ZnSe₀.₃₁₂₅Te₀.₆₈₇₅/Al₀.₆₂₅Ga₀.₃₇₅As₀.₅Sb₀.₅ heterojunction (substrate: InP(001)); ML-HSE06 + spin-orbit coupling (remark: this method failed a lab check); electron barrier from the first layer into the second 0.11 eV
In0.875Al0.125As/In0.4375Al0.5625As on InP(001); ML-HSE06 + spin-orbit coupling (remark: this method failed a lab check); electron barrier from the first layer into the second 0.60 eV
GaAs₀.₀₆₂₅Sb₀.₉₃₇₅/Al₀.₁₈₇₅Ga₀.₈₁₂₅As₀.₁₂₅Sb₀.₈₇₅ heterojunction (substrate: AlAs₀.₆₂₅Sb₀.₃₇₅(001)); ML-HSE06 + spin-orbit coupling (remark: this method failed a lab check); electron barrier from the first layer into the second 0.05 eV
Al₀.₈₇₅Ga₀.₁₂₅As/In₀.₃₁₂₅Al₀.₁₂₅Ga₀.₅₆₂₅P heterojunction (substrate: GaAs(001)); ML-HSE06 + spin-orbit coupling (remark: this method failed a lab check); electron barrier from the first layer into the second 0.09 eV
Al₀.₃₇₅Ga₀.₆₂₅As₀.₅₆₂₅Sb₀.₄₃₇₅/In₀.₈₁₂₅Al₀.₁₈₇₅As₀.₁₂₅P₀.₈₇₅ heterojunction (substrate: In₀.₆₂₅Al₀.₃₇₅As(001)); ML-HSE06 + spin-orbit coupling (remark: this method failed a lab check); electron barrier from the first layer into the second -0.25 eV
In₀.₂₅Al₀.₇₅As₀.₃₇₅P₀.₆₂₅/In₀.₃₁₂₅Al₀.₆₈₇₅As heterojunction (substrate: InP(001)); ML-HSE06 + spin-orbit coupling (remark: this method failed a lab check); electron barrier from the first layer into the second 0.26 eV
In₀.₆₈₇₅Al₀.₃₁₂₅As₀.₆₂₅P₀.₃₇₅/In₀.₈₁₂₅Al₀.₁₈₇₅As₀.₉₃₇₅Sb₀.₀₆₂₅ heterojunction (substrate: InAs(001)); ML-HSE06 + spin-orbit coupling (remark: this method failed a lab check); electron barrier from the first layer into the second -0.32 eV
Al₀.₁₂₅Ga₀.₈₇₅As/InAs heterojunction (substrate: AlAs₀.₆₈₇₅P₀.₃₁₂₅(001)); ML-HSE06 + spin-orbit coupling (remark: this method failed a lab check); electron barrier from the first layer into the second -0.69 eV
Al0.5Ga0.5P/In0.0625Ga0.9375As0.1875P0.8125 on GaP(001); ML-HSE06 + spin-orbit coupling (remark: this method failed a lab check); electron barrier from the first layer into the second 0.28 eV
In₀.₃₇₅Al₀.₆₂₅Sb/CdTe heterojunction (substrate: InSb(110)); ML-HSE06 + spin-orbit coupling (remark: this method failed a lab check); electron barrier from the first layer into the second -0.08 eV
AlAs/In₀.₀₆₂₅Al₀.₉₃₇₅As₀.₁₂₅P₀.₈₇₅ heterojunction (substrate: GaAs(001)); ML-HSE06 + spin-orbit coupling (remark: this method failed a lab check); electron barrier from the first layer into the second -0.34 eV
Si₀.₃₁₂₅Ge₀.₆₈₇₅/Si₀.₄₆₈₇₅Ge₀.₄₃₇₅Sn₀.₀₉₃₇₅ heterojunction (substrate: Si₀.₈₁₂₅Ge₀.₁₈₇₅(110)); ML-HSE06 + spin-orbit coupling (remark: this method failed a lab check); electron barrier from the first layer into the second -0.23 eV